Neural-network predictions for real and hypothetical materials

| Compound | Symmetry | Case | Method | Ionization energy [eV] |
|---|---|---|---|---|
| PdTaO4 | I41md | (100) surface, from the bulk band edges | ML-HSE | 7.65 |
| AgBiO4(010) surface | No. 15 | from the bulk band edges | ML-HSE | 8.09 |
| Cd2GeO4 | I4/mmm | (001) surface, from the bulk band edges | ML-HSE | 6.29 |
| Mg3P2(111) surface | No. 206 | from the bulk band edges | ML-r²SCAN | 4.46 |
| GeRh2S5(1-10) surface | No. 2 | from the bulk band edges | ML-r²SCAN+rVV10 | 5.80 |
| Ba2Ca2P2O | I4/mmm | (001) surface, from the bulk band edges | ML-HSE | 2.64 |
| Sc2(TeO3)2(TeO4) | C2/c | (100) surface, from the bulk band edges | ML-HSE | 7.71 |
| CoAlO3 | R-3c | (10-14) surface, from the bulk band edges | ML-r²SCAN+U | 7.51 |
| Bi2F8Sn(101) surface | No. 12 | from the bulk band edges | ML-r²SCAN | 6.91 |
| Cs6Sr2Cd2As4S9 | R-3m | (01-18) surface, from the bulk band edges | ML-r²SCAN+rVV10 | 3.79 |
| Ce2CuRbSe4(001) surface | No. 63 | from the bulk band edges | ML-r²SCAN+rVV10 | 3.92 |
| I2N3ScZr2(11-23) surface | No. 160 | from the bulk band edges | ML-r²SCAN+rVV10 | 4.88 |
| CeRb2S4Sc(001) surface | No. 10 | from the bulk band edges | ML-r²SCAN+rVV10 | 1.72 |
| CdS4Zn3(001) surface | No. 121 | from the bulk band edges | ML-HSE | 6.28 |
| LaBiO3 | C2/c | (101) surface, from the bulk band edges | ML-r²SCAN | 5.32 |
| HgF2 | Fm-3m | (111) surface, from the bulk band edges | ML-HSE | 9.24 |
| AgAsBa3O6(11-20) surface | No. 167 | from the bulk band edges | ML-r²SCAN | 3.00 |
| HfO2(001) surface | No. 61 | from the bulk band edges | ML-r²SCAN | 8.29 |
| F6Na2U(11-21) surface | No. 147 | from the bulk band edges | ML-r²SCAN+U | 6.26 |
| NbO5Ta(210) surface | No. 62 | from the bulk band edges | ML-HSE | 9.18 |
| GeMgSe2(01-15) surface | No. 166 | from the bulk band edges | ML-r²SCAN | 4.46 |
| FO4PSn(100) surface | No. 15 | from the bulk band edges | ML-HSE | 10.38 |
| Y2O2Te | I4/mmm | (001) surface, from the bulk band edges | ML-HSE | 6.45 |
| F3NaPd(010) surface | No. 2 | from the bulk band edges | ML-r²SCAN | 5.87 |